Output of a DFT surrogate.

crystal, space group, theory, remark, result
amorphous Hf-Ta-La-O (cation ratio Hf:Ta:La = 71:22:7), -, ML-r²SCAN+rVV10, a learned potential made the glass, density ρ 8.9 g/cc
tetragonal LiNiCrF6, "P4_2nm, no. 102", ML-r²SCAN+U, -, bulk modulus 86 GPa
amorphous Al0.9La0.1O1.5/4H-SiC insulator-semiconductor interface, -, ML-r²SCAN with hybrid band edges, a learned potential made the glass; this method failed a lab check, conduction band offset (Al0.9La0.1O1.5 relative to 4H-SiC) 1.1 eV
"PbTiO3/LaxBi1−xInO3 (x = 0.5) heterostructure, coherently strained to (001)-oriented Ca0.5Pb0.5Zr0.5Ge0.5O3", -, an ML model of a dielectric-dependent hybrid + SOC, this method failed a lab check, conduction band offset (La0.5Bi0.5InO3 relative to PbTiO3) 1.4 eV
AgSbF6, Fm-3m, ML-r2SCAN, -, estimated E_g 2.1 eV
Cu8Al15RhO32, C2/m, ML-PBEsol+U, -, ε_s 13
"crystalline RuTa/amorphous HfSiO4 gate stack, with 2 interfacial O atoms per nm²", -, ML-r2SCAN, a learned potential made the glass, unrelaxed work of separation 2.1 J m-2
W(110) [Im-3m]/MnTiO3(01-12) [R-3] stack, -, ML-r²SCAN+rVV10, this method failed a lab check, interface separation energy 2.3 J m-2